# Surrogate-model predictions for materials that may not exist

ML-r²SCAN+rVV10 run on zinc tin oxide ZnSnO3 (space group R-3) finished: B0 = 173 GPa
ML-r²SCAN+rVV10 run on intermetallic Ca21Al8In2Pt2 (space group P1) finished: B0 = 33 GPa
ML-r2SCAN run on intermetallic CuPtZnAl (space group F-43m) finished: B0 = 169 GPa
ML-r2SCAN run on intermetallic Ni4Pd11In (space group I4/mmm) finished: B0 = 177 GPa
ML-r2SCAN run on intermetallic Zr2CoZn2Al (space group P-62m) finished: B0 = 123 GPa
ML-r2SCAN run on intermetallic LaCaCu2 (space group Fm-3m) finished: B0 = 49 GPa
ML-r2SCAN run on K3LiMgP14 (space group P1) finished: B0 = 16 GPa
ML-r2SCAN run on intermetallic Mg6Sc4Sn5Ir5 (space group C2) finished: B0 = 105 GPa
ML-r2SCAN run on radium tantalum oxide Ra2Ta2O7 (space group Cmc2_1) finished: B0 = 96 GPa
ML-r2SCAN run on Ti30Nb10Ge15Sb9C (space group Fmm2) finished: B0 = 144 GPa
ML-r2SCAN run on intermetallic CeHf6Cu5Sn4 (space group Pnma) finished: B0 = 114 GPa
ML-r2SCAN run on gallium ruthenium nitride Ga35RuN36 (space group Cm) finished: B0 = 196 GPa
ML-r2SCAN run on Hf2CN2 (space group P-3m1) finished: B0 = 241 GPa
ML-r2SCAN run on VCuSi2 (space group Pmmm) finished: B0 = 166 GPa
ML-r²SCAN+rVV10 run on zinc scandium aluminum telluride ZnSc7Al8Te16 (space group P-1) finished: B0 = 46 GPa
ML-r2SCAN run on Tb5Zn2 (space group C2/c) finished: B0 = 49 GPa
ML-r2SCAN run on NaCrP2S6 (space group P21/c) finished: B0 = 23 GPa
ML-r2SCAN run on intermetallic La4NiSn3Au4 (space group Cm) finished: B0 = 79 GPa
ML-r²SCAN+rVV10 run on Mg3Ta2O8 (space group C2/c) finished: B0 = 116 GPa
ML-r2SCAN run on MoMn2GaN (space group P4/mmm) finished: B0 = 158 GPa
ML-r2SCAN run on Ca3Co3Si2Al (space group P4mm) finished: B0 = 51 GPa
ML-r2SCAN run on LiCaCuAl (space group F-43m) finished: B0 = 46 GPa
ML-r2SCAN run on intermetallic TaV6Ga2Ir5 (space group R-3m) finished: B0 = 252 GPa
ML-r²SCAN+U run on LaYMn3Cr8Fe3O24 (space group P-1) finished: B0 = 203 GPa
ML-r²SCAN+U run on MgNiFeInO5 (space group Cm) finished: B0 = 171 GPa
ML-r2SCAN run on cesium zinc indium arsenide Cs4ZnIn2As4 (space group Pccm) finished: B0 = 17 GPa
ML-r2SCAN run on hafnium tantalum titanium nitride Hf2Ta3TiN5 (space group Pmma) finished: B0 = 302 GPa
ML-r2SCAN run on intermetallic Mg7Ag2Ga2 (space group C2/m) finished: B0 = 54 GPa
ML-r2SCAN run on lutetium niobium oxide LuNb3O6 (space group R-3) finished: B0 = 150 GPa
ML-r2SCAN run on TmBeSiO4(OH) (space group P2_1/c) finished: B0 = 147 GPa
ML-r2SCAN run on Ba2InSn2 (space group C2/m) finished: B0 = 31 GPa
ML-r²SCAN+U run on LiCuNiRu3O8 (space group P2_13) finished: B0 = 167 GPa